Values estimated by a neural network for real and hypothetical materials

Q: What does ML-r²SCAN give for La₃ReC₄(116) [Immm, no. 71]?
A: The electron work function is 2.5 eV.